Machine-learning estimates, not calculations

ML-estimated r2SCAN+rVV10 run on NbRh3 (100) [Pm-3m]/ZrO2 (100) [Pca21] junction (remark: this method failed a lab check: work of separation) finished: interfacial work of separation = 2.27 J m⁻²
ML-estimated r2SCAN+rVV10 run on Ag (111) on OsO2 (110) (remark: this method has passed no lab check, and failed one on pairs that react) finished: interfacial work of separation = 1.44 J m⁻²
ML-estimated r2SCAN+rVV10 run on LaRu2 (110) [Fd-3m]/CdF2 (110) [Fm-3m] junction (remark: this method failed a lab check: work of separation) finished: interfacial work of separation = 2.5 J m⁻²
ML-estimated r2SCAN+rVV10 run on ScAs (100) [Fm-3m]/FeCo (110) [Pm-3m] junction finished: interfacial work of separation = 2.47 J m⁻²